ML estimates:

amorphous Sn₂₃.₃Zn₁₀.₉Ga₃.₄O₆₂.₅; ML-r2SCAN+rVV10 (remark: a learned potential made the glass); mass per unit volume 6.30 g/cc